Predictions of a model fitted to DFT for possibly hypothetical materials (not simulated directly):

When amorphous SiO2/HfO2 with an oxide layer of 75% Sn and 25% Nb is calculated with ML-r2SCAN (remark: a learned potential made the glass; this method failed a lab check; the HfO2 is largely crystalline), the gate threshold voltage shift is -0.092 V. We ran ML-r2SCAN on the amorphous SiO2/HfO2 interface modified by a layer of tungsten oxide (remark: a learned potential made the glass; this method failed a lab check; the HfO2 is largely crystalline) and found that its gate threshold voltage shift is -0.222 V.